Task: estimate the ML-r²SCAN and HSE06 result for EuGeF7 (P21).
Answer: ion-clamped dielectric constant 2.13

Task: estimate the ML-r²SCAN result for melt-quenched amorphous Ir50Zr13W4B33 (at.%) (remark: a learned potential made the glass).
Answer: mass per unit volume 14.33 g/cm^3

Task: estimate the ML-r²SCAN+rVV10 result for glassy (In2O3)0.713(Y2O3)0.139(SnO2)0.148 (remark: a learned potential made the glass).
Answer: formation energy relative to the pure elements -2.07 eV atom⁻¹

Q: What does ML-r²SCAN give for ordered MgSe0.2S0.8 (I-4m2) (remark: without LO-TO splitting)?
A: The highest Γ-point phonon frequency is 377 1/cm.

Task: estimate the ML-r²SCAN+rVV10 result for Au3Sb2 (Cmmm).
Answer: K0 99 GPa

Q: What does ML-HSE give for nitrogen incorporated on the selenium sublattice in CuBSe2 (Pna21) (remark: further charges may be stable)?
A: The charge-state transition level (0/−1) referenced to the VBM is 0.05 eV.

Task: estimate the ML-HSE result for amorphous Si9As7Se84 (remark: a learned potential made the glass).
Answer: estimated energy gap excluding band tails 2.33 eV

Q: What does ML-r²SCAN give for NaMgAg2F8 (C2/m)?
A: The estimated electronic band gap is 0.00 eV.

Task: estimate the ML-r²SCAN result for largely disordered LaPt on amorphous HfO2 with 2 O/nm² between them (remark: a learned potential made the glass; this method failed a lab check).
Answer: effective metal work function 3.45 eV

Q: What does ML-HSE06 + SOC give for an InAlN (In fraction 0.1875)/InAlN (In fraction 0.125) heterostructure on a (0001) GaN substrate (remark: this method failed a lab check)?
A: The band offset CBM(In0.125Al0.875N) − CBM(In0.1875Al0.8125N) is 0.32 eV.

Task: estimate the ML-r²SCAN result for TaSn2/Si(111).
Answer: specific interface energy γi 0.91 J m-2

Q: What does ML-HSE give for aluminum incorporated on the magnesium sublattice in Mg5CdO6 (C2/m) (remark: further charges may be stable)?
A: The charge-state transition level (+1/0) referenced to the VBM is 4.61 eV.

Q: What does an ML model of a learned potential give for glassy (Sc2O3)0.37(SiO2)0.63?
A: The density (d) is 3.06 g/cm^3.

Task: estimate the ML-r²SCAN0 result for Ba2GeO4 (Pnma).
Answer: εs 15.9

Q: What does ML-r²SCAN give for TaPt2 on InGaAs2(001)?
A: The specific interface energy γi is 1.13 J m-2.

Task: estimate the ML-r²SCAN+rVV10 result for a dilute Zr impurity in Te (R-3m).
Answer: heat of solution with respect to the pure elemental solute -2.17 eV